These calculated values have been blurred a little, so none is exact

compound & symmetry & case & functional & remark & result \\
\hline
β-Ga2O3 & - & nearest-neighbor pair of substitutional N on the O sublattice and a Fe_Ga substitution & approximate HSE06 & - & binding energy in the neutral charge state 0.17 eV \\
InGaZnO4 & P2/m & Ga vacancy beside W at an In site, an ordered alloy & approximate HSE06 & W_In–v_Ga(0) can rearrange into a lower defect; W_In–v_Ga can rearrange into a lower defect; W_In(+3) may not be converged; v_Ga can rearrange into a lower defect & binding energy (positive if they attract) (W_In(+3) + v_Ga(-3) → W_In–v_Ga(0)) 3.04 eV \\